ML-DFT (r2SCAN) predicts that Zn3Cu2Sn7 (space group Cmmm, No. 65) has a ρλ along the most favorable axis of 11.1 ×10⁻¹⁶ Ω m².

ML-DFT (r2SCAN) predicts that AgRhSn (space group P-42m, No. 111) has a ρλ along the most favorable axis of 18.2 ×10⁻¹⁶ Ω m².

ML-DFT (r2SCAN) predicts that Hf4NbPt5 (space group P4/mmm, No. 123) has a ρλ along the most favorable axis of 8.2 ×10⁻¹⁶ Ω m².

ML-r2SCAN+rVV10 gives TiBi3 (space group R-3m, No. 166) a ρλ along the most favorable axis of 20.6 ×10⁻¹⁶ Ω m².

ML-DFT (r2SCAN) predicts that Ba2Mg3Al (space group R-3m, No. 166) has a ρλ along the most favorable axis of 17.3 ×10⁻¹⁶ Ω m².

ML-DFT (r2SCAN) predicts that ordered Sr0.75Ca0.25Mg2 (space group R3m, No. 160) has a ρλ along the most favorable axis of 15.5 ×10⁻¹⁶ Ω m².

ML-DFT (r2SCAN) gives Sr2PtIn3 (space group P-1, No. 2) a ρλ along the most favorable axis of 19.5 ×10⁻¹⁶ Ω m².

ML-r2SCAN+rVV10 gives Sc5AsSe3S2 (space group R-3m, No. 166) a ρλ along the most favorable axis of 17.6 ×10⁻¹⁶ Ω m².

ML-DFT (r2SCAN) gives LuZr2CuAs6Pd8 (space group P1, No. 1) a ρλ along the most favorable axis of 25.7 ×10⁻¹⁶ Ω m².

ML-r2SCAN+rVV10 predicts that Ge4AcSe5 (space group I4/mmm, No. 139) has a ρλ along the most favorable axis of 29.3 ×10⁻¹⁶ Ω m².

ML-DFT (r2SCAN) predicts that Zr2TlIn (space group P4/mmm) has a ρλ along the most favorable axis of 10.8 ×10⁻¹⁶ Ω m².

ML-DFT (r2SCAN) predicts that Fe2CoNi3Ir6 (space group P4/m) has a ρλ along the most favorable axis of 9.5 ×10⁻¹⁶ Ω m².

ML-DFT (r2SCAN) gives BaPdCuIn (space group R3m) a ρλ along the most favorable axis of 10.7 ×10⁻¹⁶ Ω m².

ML-r2SCAN+rVV10 predicts that Sn4IrTe2S (space group P2/m, No. 10) has a ρλ along the most favorable axis of 22.1 ×10⁻¹⁶ Ω m².

ML-DFT (r2SCAN) predicts that La4Ti7In3Fe2Ag6 (space group P-3m1, No. 164) has a ρλ along the most favorable axis of 23.3 ×10⁻¹⁶ Ω m².

ML-DFT (r2SCAN) predicts that Zn6Ga10CuNi9 (space group P4/mmm, No. 123) has a ρλ along the most favorable axis of 9.5 ×10⁻¹⁶ Ω m².

ML-DFT (r2SCAN) predicts that TiMnGa2 (space group P4/mmm, No. 123) has a ρλ along the most favorable axis of 12.7 ×10⁻¹⁶ Ω m².

ML-DFT (r2SCAN) predicts that CaNiGe3 (space group I4mm, No. 107) has a ρλ along the most favorable axis of 14.6 ×10⁻¹⁶ Ω m².

ML-DFT (r2SCAN) predicts that Ca4Rh (space group Fdd2) has a ρλ along the most favorable axis of 25.4 ×10⁻¹⁶ Ω m².

ML-DFT (r2SCAN) gives Sr2SPd3 (space group Fmmm, No. 69) a ρλ along the most favorable axis of 20.9 ×10⁻¹⁶ Ω m².

ML-DFT (r2SCAN) gives YFeNiGe2 (space group I-4m2) a ρλ along the most favorable axis of 18.8 ×10⁻¹⁶ Ω m².

ML-DFT (r2SCAN) gives Be3Ga2Se2 (space group C2/m) a ρλ along the most favorable axis of 26.5 ×10⁻¹⁶ Ω m².

ML-DFT (r2SCAN) predicts that CrSc2S4 (space group C2/m, No. 12) has a ρλ along the most favorable axis of 74 ×10⁻¹⁶ Ω m².

ML-r2SCAN+rVV10 gives BaCaBi3 (space group Pmn21) a ρλ along the most favorable axis of 28.0 ×10⁻¹⁶ Ω m².